Estimated by a model fitted to DFT

{"compound": "polar orthorhombic HfO2", "system": "Mn on the Hf site paired with Sn replacing a Hf atom", "method": "estimated HSE06", "remark": "shallow levels aren't counted", "-2/-4 ionization level above the VBM [eV]": 4.92}
{"compound": "4H-SiC", "system": "Al_Si substitution next to an O atom occupying a Si site", "method": "estimated HSE06", "remark": "shallow levels aren't counted", "(0/-1) level measured from the valence band maximum [eV]": 1.68}